Estimates, from a fitted model

For each compound: ML-estimated volume per atom [Å³/atom]; ML-estimated thermal conductivity [W/(cm K)]; ML-estimated modulus of elasticity [GPa]; ML-estimated enthalpy of formation ΔH_f [eV atom⁻¹]
Hf0.08Zr0.92O2 = 11.4 0.0493 244 -3.82
F7 K3 Li1 O1 Ta1 = 14.6 0.0102 53 -3.20
Ag3 Al6 Li17 = 17.1 0.464 42.8 -0.14
Ba4 O12 Ta2 Te1 = 14.5 0.0158 154 -2.95
LuSn2 = 25 0.242 97 -0.57
Na2 O7 Ti2 Zr1 = 11.9 0.0209 158 -3.12
Tb3Fe0.1Ga0.96In0.64S7 = 22 0.0118 79 -1.79
Ca3 F8 = 12.8 0.0309 77 -3.57